Approximate values: calculated results with some random noise added.

Turning to C on O's site next to N on O's site in monoclinic ZrO2 (P21/c) (remark: a level of C_O–N_O may be missing), the approximate HSE06 binding energy (positive if they attract) (between neutral defects) amounts to about 3.0 eV.
We consider F_i at the Ge/Si(111) heterointerface (1.95×10¹⁴ per cm²) (remark: another sort of site lies lower), for which the approximate r²SCAN segregation energy (from the interior of Ge) is about -0.04 eV.
The approximate r2SCAN (Ansatz, unrelaxed) number for the segregation energy from the bulk of Sb for Si in plane 2 (site 2, with 1 Ti and 4 Si as neighbours) at a contact of amorphous Ti0.50Si0.50 on Si, sample 7 is about -0.75 eV.
If approximate r²SCAN is used for Mn in Ir at 850 K, the resulting segregation energy at the deepest site is -0.2 eV.
The table lists the approximate r2SCAN+rVV10 with HSE06 band edges electron barrier for P63/mmc La(0001) on Pmc21 ScAlN2(010) [wurtzite (10-10)] (remark: this method failed a lab check: a barrier's change between two metals on one substrate) as about 1.52 eV.
In the approximate HSE06 description of Ag on Zn's site next to Cl on O's site in wurtzite ZnO (P63mc), the transition level below conduction band (+1/0) is about 1.8 eV.
Method: approximate r2SCAN+rVV10 with HSE06 band edges; property: valence offset (film less substrate); structure: the orthorhombic inverse perovskite Sr3SiO(100)/cubic InP(110) heterojunction; value: 0.49 eV.
Note on the cubic LuPd(110)/SiO2(100) [P41212] interface (remark: this method failed a lab check: a barrier's change between two metals on one substrate): electron barrier with approximate r2SCAN+rVV10 with HSE06 band edges is 2.57 eV.
Approximate r2SCAN with HSE06 band edges hole barrier for a ReY gate electrode on a-ZrO2 (remark: a learned potential made the glass; doubtful): about 4.5 eV.
Applied to C substituting for N complexed with C substituting for N in sinoite (disilicon dinitride oxide), approximate r²SCAN gives the binding energy (positive if they attract) (C_N(+1) + C_N(+1) → C_N–C_N(+2)) as about 0.11 eV.
With approximate r2SCAN (Ansatz, unrelaxed, spin orbit: False), the shift of the electron barrier for In for Ge in plane 2 (site 3, with 2 Ge and 2 Si as neighbours) at a contact of amorphous Ti0.50(Si,Ge)0.50 on Si0.5Ge0.5, sample 5 is 0.5 eV.
In the case of B substituting for Al complexed with Hf substituting for Al in 2H-aluminium nitride, the binding energy (positive if they attract) (B_Al(0) + Hf_Al(+1) → B_Al–Hf_Al(+1)) from approximate r²SCAN is 0.47 eV.
For reference, the approximate r2SCAN (VASP, relaxed, cells: 2) segregation energy from the bulk for B_Si in the film at the a-Ti0.50(Si,Ge)0.50/Si0.5Ge0.5 interface (sample 4, site 4, neighbors: 3 Ti, 2 Ge, 2 Si) is -0.81 eV.
Approximate r²SCAN predicts the binding energy (positive if they attract) (Cd_In(-1) + P_In(0) → Cd_In–P_In(-1)) for Cd substituting for In complexed with antisite P on the In sublattice in zincblende indium(III) phosphide (F-43m, No. 216) to be 0.04 eV.
The approximate HSE06 segregation energy (from the interior of Si0.75Ge0.25) for Tl in place of Ge or Si at the interface of Si0.75Ge0.25 on Si(110) (1.19×10¹⁴ per cm²) (remark: the alloy is an ordered stand-in) is about 0.0 eV.
For substitutional Al on Ge or Si sites at the Ge/Si0.25Ge0.75(001) interface (1.59×10¹⁴ per cm²) (remark: the alloy is an ordered stand-in), the segregation energy (from the interior of Si0.25Ge0.75) expected from approximate r²SCAN is -0.12 eV.
Estimated hole barrier from the lower sheet into the upper for the 2D heterostructure SnSb2Te4/PtTe2 (remark: this method failed a lab check: barrier for holes) (approximate r2SCAN+rVV10 with HSE06 band edges): 1.0 eV.
If you need the hole barrier for Ta2Si on a Si(001) substrate, with segregated Ge (remark: this method failed its lab check), approximate r2SCAN with HSE06 band edges gives about 0.68 eV.
